To the reader: each result here is what a machine-learned model estimates the named functional would give, not a calculation or measurement. Some random noise has been added.

The value we adopt for the estimated r2SCAN work of separation after relaxation of an overlayer of Sr(111) on N-ended ε-Fe2N-type Ta2N(-12-11) with 2.0e14 Si atoms per square centimetre at the buried interface (remark: not checked against measurements) is 1.8 J/m².
[estimated HSE06] The pair binding energy (energy of the isolated neutral defects minus that of the neutral pair) for the nearest-neighbour configuration of the S_Si substitutional defect and In substituting for Si in Si (Fd-3m) is 2.2 eV.
Within estimated r2SCAN, the work of separation for an overlayer of Nb(110) on Zr-ended orthorhombic perovskite-type CaZrO3(010) with F impurities at 1.0e15 cm⁻² at the buried interface (remark: not checked against measurements) comes to 0.8 J/m².
In the estimated r2SCAN description of H at an interstitial site at the Si(001) face beneath a layer of ScZn (relaxed from COD 1527719) (remark: an idealized interface), the minimum segregation energy (interface minus semiconductor interior, at the most favourable site) is -1.6 eV.
Property: pair binding energy (neutral charge states, negative if unbound); system: the nearest-neighbour configuration of S at an interstitial site and one Fe atom in an interstitial position in silicon; estimated HSE06 value: about 1.3 eV.
In this work, the interface segregation energy (lowest-energy interface site minus semiconductor bulk site) for an interface between Yb and SiGe(001) containing a substitutional Mg atom (remark: an idealized interface) at the estimated r2SCAN level is -3.14 eV.
The pairwise binding energy that estimated HSE06 assigns to a defect pair in SiGe, ordered as zinc blende (the real alloy is random) with one Cu atom in place of a host Ge atom next to Ru on the Si sublattice (remark: all defects neutral) is 0.68 eV.
At the estimated HSE06 level, the neutral-pair binding energy for the Al interstitial and the Co_i defect side by side in AlN (P63mc) is about 0.9 eV.
With the estimated HSE06 functional, the binding energy (energy released when two neutral defects form a neutral pair) for one Au atom adsorbed on the sheet in the first coordination shell of Na occupying one W site in monolayer WSe2 works out to about 1.48 eV.
Estimated r2SCAN+rVV10 | an interface holding a sheet density of 6.4e14 B atoms per cm² between Ni(001) and Mg-ended KMgF3(001) (cubic perovskite structure) (remark: this method failed a lab check: a work of adhesion's change between two substrates) | relaxed separation work (lower of the values for leaving the impurity on the film or on the substrate) | about 0.6 J/m²
Applied to an interstitial Zr atom at the Si(111) face beneath a layer of Cd (hcp) (remark: an idealized interface), estimated r2SCAN gives the best-site segregation energy (interface minus semiconductor interior) as -1.6 eV.
Note on interstitial S next to Pd at a site normally held by Ga in zinc-blende GaSb: binding energy (neutral pair relative to its separate neutral parts, positive if bound) with estimated HSE06 is 0.2 eV.
Method: estimated HSE06; property: association energy (energy released on pairing, with all species neutral); structure: the 1NN complex of the Nb interstitial with a single Li atom replacing Ge in SiGe, ordered as zinc blende (the real alloy is random); value: about 2.52 eV.
